Within ML-r2SCAN meta-GGA, Sr4In3BO10 (#14) is found to have a static dielectric constant of 14.

NiO2 (#139) was studied in ML-r²SCAN+U+rVV10 and HSE06, where its static dielectric constant equals 11.

CoGeS (#61) was studied in ML-r²SCAN and r²SCAN+rVV10, where its static dielectric constant equals 30.

Li3Ga(BO3)2 (P-1) was studied in ML-r2SCAN meta-GGA, where its static dielectric constant equals 6.4.

Within ML-r2SCAN meta-GGA, Ni2MgCrN4 (#31) is found to have a static dielectric constant of 18.

Within ML-r²SCAN+U+rVV10 and HSE06, CuPdO2 (#141) is found to have a static dielectric constant of 10.

Li3Y2LuO6 (P-4n2) was studied in ML-r2SCAN meta-GGA, where its static dielectric constant equals 18.

Bi3Au2GaO9 (#9) was studied in ML-r²SCAN+U, with HSE06's ε∞, where its static dielectric constant equals 29.